Properties predicted by machine learning for known or invented materials (not simulated directly).

We ran ML-r²SCAN on a neutral missing Ti atom (VTi) in Ti2NiZn in P4mm (at the Ti-rich extreme) and found that its E_form is 2.29 eV.

When a neutral missing Tb atom (VTb) in Tb2RhTi3 in Fddd (at the Tb-rich extreme) is calculated with ML-r²SCAN+rVV10, the E_form is 2.73 eV.

We ran ML-r²SCAN on a neutral missing P atom (VP) in Ac2TiP2N6 in R-3m (at the P-rich extreme) and found that its E_form is 5.09 eV.

We ran ML-r²SCAN on a neutral missing Sc atom (VSc) in ScIr3B4 in P63/m (at the Sc-rich extreme) and found that its E_form is 3.86 eV.

We ran ML-r²SCAN on a neutral Ni vacancy in NdNiIn in P-62m (Ni-rich) and found that its E_form is 0.63 eV.

When a neutral O vacancy in RaMoO4 in I41/a (O-rich) is calculated with ML-HSE, the E_form is 5.23 eV.

When a neutral missing Ti atom (VTi) in Ba3TiS5 in I4/mcm (at the Ti-rich extreme) is calculated with ML-r²SCAN, the E_form is 7.14 eV.

When a neutral missing N atom (VN) in LiIn2Si2N5 in P21 (at the N-rich extreme) is calculated with ML-r²SCAN, the E_form is 2.96 eV.

We ran ML-r²SCAN on a neutral Pt vacancy in Au4Pt3Si in Pmm2 (Pt-rich) and found that its E_form is 0.50 eV.

When a neutral missing Bi atom (VBi) in TlMgBiO4 in C2/c (at the Bi-rich extreme) is calculated with ML-r²SCAN, the E_form is 5.80 eV.

We ran ML-GGA-PBEsol on a neutral missing N atom (Va_N) in Hf3VN4 in I4/mmm (at the N-rich extreme) and found that its E_form is 3.16 eV.

When a neutral missing Te atom (VTe) in Y2MgHfTe6 in P-31m (at the Te-rich extreme) is calculated with ML-r²SCAN+rVV10, the E_form is 3.69 eV.

When a neutral O vacancy in Y36W5TeO72 in P-1 (O-rich) is calculated with ML-r²SCAN, the E_form is 2.79 eV.

When a neutral missing Mo atom (VMo) in Ti9Mo3Al4 in P4/mmm (at the Mo-rich extreme) is calculated with ML-r²SCAN, the E_form is 2.39 eV.

We ran ML-r²SCAN on a neutral missing N atom (VN) in LaNAl4 in Cmcm (at the N-rich extreme) and found that its E_form is 2.84 eV.

When a neutral O vacancy in Ag2HfGeO5 in P212121 (O-rich) is calculated with ML-r²SCAN, the E_form is 3.12 eV.

We ran ML-r²SCAN on a neutral missing Fe atom (VFe) in Sr3Y3FeCu5 in P63/mmc (at the Fe-rich extreme) and found that its E_form is 0.21 eV.

We ran ML-r²SCAN on a neutral Mn vacancy in TaNb3Mn4 in Imm2 (Mn-rich) and found that its E_form is 1.93 eV.

When a neutral Ag vacancy in Ca5Ag2 in C2/c (Ag-rich) is calculated with ML-r²SCAN, the E_form is 0.87 eV.

When a neutral missing Sb atom (VSb) in Sc2SbMo2Ru6Pt in Amm2 (at the Sb-rich extreme) is calculated with ML-r²SCAN, the E_form is 3.18 eV.

We ran ML-r²SCAN on a neutral missing C atom (VC) in Sc(HCO2)3 in R-3c (at the C-rich extreme) and found that its E_form is 2.55 eV.

We ran ML-r²SCAN on a neutral missing Ni atom (VNi) in YIrNi2 in Immm (at the Ni-rich extreme) and found that its E_form is 1.14 eV.

When a neutral missing O atom (VO) in NaBaPO4 in P3m1 (at the O-rich extreme) is calculated with ML-r²SCAN, the E_form is 4.95 eV.

We ran ML-r²SCAN+rVV10 on a neutral missing Ba atom (VBa) in Ba4Zr3S10 in I41/acd (at the Ba-rich extreme) and found that its E_form is 6.84 eV.